* Sr4CoN in C2/c: ML-r2SCAN maximum Drude plasma frequency 1.7 eV
* monoclinic O6SeTl2 in C2/c: ML-HSE06 estimated Eg (direct) 1.4 eV
* trigonal AsNi4Pd4Se7 in P-3m1: ML-HSE06 estimated band gap with SOC 0.0 eV
* tetragonal Nb5Pt in P4/mmm: ML-r2SCAN color coordinate L* 84
* ScMnSb in F-43m: ML-r2SCAN SOC-corrected cohesive energy 3.8 eV/atom
* Sc4IrCu2Al in R-3m: ML-r2SCAN C44 44 GPa
* K2AsPuO6 in Cm: ML-r2SCAN density of states effective mass of holes 9 m_e
* tetragonal AgAl9Sc2 in P4/mmm: ML-r2SCAN imaginary part of the interband dielectric function at 5 eV 6.8